Machine-learning estimates, not calculations

According to ML-predicted r2SCAN+rVV10, cubic PtSn₂(111) on a bcc Cs(111) substrate has a work of separation of 0.81 J m-2. At the ML-predicted r2SCAN+rVV10 level, Fm-3m Co2MnSi(110) on I4/mmm MoSi2(110) shows a work of separation of 3.98 J m-2. At the ML-predicted r2SCAN+rVV10 level, tetragonal Fe₂B(001) on a cubic Mo₃Ge(100) substrate shows a work of separation of 4.73 J m-2. According to ML-predicted r2SCAN+rVV10, fcc Th(100) on a ferroelectric orthorhombic ZrO₂(110) substrate (remark: this method failed a lab check: work of separation) has a work of separation of 1.91 J m-2.